Surrogate-model predictions for real and hypothetical materials (not simulated directly):

barium tantalum fluoride BaTaF₇ [P2₁/m], (100) surface plane, from the bulk band edges / ML-r2SCAN / IP 9.60 eV
LuGa2P3 [Cc], (010) surface, from the bulk band edges / ML-HSE06 / IP 5.12 eV
strontium copper molybdenum oxide Sr₃CuMoO₆ [C2/c], (010) surface plane, from the bulk band edges / ML-HSE06 / IP 2.63 eV
TlAgSc2Te4 [Cmcm], (100) surface, from the bulk band edges / ML-r2SCAN / IP 4.76 eV
BaO₆SeSn(101̄0) slab [P6₃mc], from the bulk band edges / ML-r2SCAN / IP 7.13 eV
Mg₄SSe₂Te(112̄0) slab [R3m], from the bulk band edges / ML-HSE06 / IP 5.51 eV
CO₄Zr(010) slab [P2/c], from the bulk band edges / ML-HSE06 / IP 9.02 eV
As₂Hg₃P₄Sr₆(0001) slab [P3], from the bulk band edges / ML-HSE06 / IP 3.56 eV
MnSb₂Te₄(0001) slab [R3̄m], from the bulk band edges / ML-HSE06 / IP 4.82 eV
ordered GeS₀.₇₅Se₀.₂₅(010) slab [P2/c], from the bulk band edges / ML-HSE06 / IP 4.99 eV
sodium phosphide NaP₁₅ [P1̄], (11̄1) surface plane, from the bulk band edges / ML-HSE06 / IP 5.44 eV
AlGa7Ge8O28 [P-1], (010) surface, from the bulk band edges / ML-r²SCAN+rVV10 / IP 8.25 eV
Ag₃SbSe₂Te₂(101) slab [P1], from the bulk band edges / ML-HSE06 / IP 5.52 eV
IIn₂LiS₃(211̄) slab [Cm], from the bulk band edges / ML-HSE06 / IP 6.82 eV
C₁₁H₁₆O₈(111̄) slab [P2₁], from the bulk band edges / ML-r2SCAN / IP 6.39 eV
calcium strontium oxide Ca₅SrO₆ [C2/m], (101̄) surface plane, from the bulk band edges / ML-HSE06 / IP 4.87 eV
Cs10Si4Te3 [R3m], (01-12) surface, from the bulk band edges / ML-HSE06 / IP 2.46 eV
barium iron sulfide BaFe₄S₇ [P6₃/m], (101̄0) surface plane, from the bulk band edges / ML-HSE06 / IP 6.13 eV
La2SiP2O2 [Ibam], (010) surface, from the bulk band edges / ML-r2SCAN / IP 4.25 eV
barium magnesium vanadium fluoride BaMgVF₆ [P312], (101̄0) surface plane, from the bulk band edges / ML-HSE06 / IP 4.32 eV
tantalum palladium sulfide Ta₂Pd₃S₈ [Pbam], (110) surface plane, from the bulk band edges / ML-r2SCAN / IP 5.69 eV
barium radium titanium oxide Ba₇RaTi₈O₂₄ [I4mm], (100) surface plane, from the bulk band edges / ML-r2SCAN / IP 5.27 eV
yttrium bismuth vanadium oxide YBiV₂O₈ [Pmmn], (011) surface plane, from the bulk band edges / ML-HSE06 / IP 7.89 eV
ZrFeO3 [P21/m], (011) surface, from the bulk band edges / ML-HSE06 / IP 5.46 eV
As₂MgO₁₀Zr₂(100) slab [P2₁/c], from the bulk band edges / ML-r2SCAN / IP 8.32 eV
radium hafnium oxide Ra₂Hf₃O₈ [C2/m], (311̄) surface plane, from the bulk band edges / ML-r2SCAN / IP 5.88 eV
Tc(PO4)F [C2/c], (110) surface, from the bulk band edges / ML-r²SCAN+U / IP 8.07 eV
copper aluminum oxide CuAlO₂ [R3̄m], (112̄0) surface plane, from the bulk band edges / ML-HSE06 / IP 5.29 eV
calcium tin oxide Ca₂SnO₄ [Pbam], (111) surface plane, from the bulk band edges / ML-HSE06 / IP 6.21 eV
barium nickel lead oxide BaNiPbO₄ [Imma], (211) surface plane, from the bulk band edges / ML-r²SCAN+U / IP 4.94 eV
Ca5Se4O [R3m], (11-20) surface, from the bulk band edges / ML-r2SCAN / IP 5.00 eV
gallium antimonide GaSb [P6₃mc], (101̄0) surface plane, from the bulk band edges / ML-r²SCAN+rVV10 / IP 4.51 eV